Machine-learning estimates, not calculations

Within ML-estimated HSE06, a copper–titanium defect pair (Cu_i–Ti_Hf) in monoclinic HfO2 is found to have a binding energy (positive if they attract) (Ti_Hf(0) + Cu_i(+1) → Ti_Hf–Cu_i(+1)) of 0.41 eV.
Within estimated HSE06, Ag on C's site next to P on C's site in 4H-SiC (P63mc) is found to have a binding energy (positive if they attract) (Ag_C(-3) + P_C(+1) → Ag_C–P_C(-2)) of 0.99 eV.